The following values are all machine-learning estimates of the named functional's results, rather than calculations or measurements. Some random noise has been added.

According to ML-estimated hybrid DFT (HSE06), the pair binding energy (neutral pair from neutral constituents, > 0 is attractive) for the Fe-F pair (Fe(Ge)–F(i)) in Ge equals 1.00 eV.
Next is the H-Sr pair (H_i–Sr_Si) in diamond cubic silicon, where ML-estimated hybrid DFT (HSE06) puts the binding energy (positive = bound) for neutral pair from neutral constituents at 2.68 eV.
Next is Mn on Ge's site next to Sr on Si's site in zinc-blende SiGe (F-43m, an ordered alloy), where ML-estimated hybrid DFT (HSE06) puts the binding energy (positive if they attract) (between neutral defects) at 2.2 eV.
In this work, the binding energy (isolated defects minus complex) for neutral defects for Te_Si–Au_i in Si (silicon) at the ML-estimated hybrid DFT (HSE06) level is about 0.6 eV.
The ML-estimated hybrid DFT (HSE06) number for the E_bind (neutral defects, energy released on pairing) of the Mn-Li pair (Mn_Si–Li_i) in diamond cubic elemental silicon is 1.81 eV.
The ML-estimated hybrid DFT (HSE06) prediction for the stepwise interstitial binding energy of interstitial O attached to a vacant site bordered by one S in substitutional positions in diamond cubic silicon (Fd-3m) (remark: all defects neutral) is about 2.5 eV.
The ML-estimated hybrid DFT (HSE06) functional places the binding energy (positive if they attract) (between neutral defects) for interstitial Ti next to interstitial Zr in diamond-cubic Ge (Fd-3m) at 1.37 eV.
If ML-estimated hybrid DFT (HSE06) is used for Ca on Si's site next to interstitial Co in zinc-blende SiGe (F-43m, an ordered alloy), the resulting binding energy of the complex (positive = bound) for neutral pair from neutral constituents is 1.7 eV.
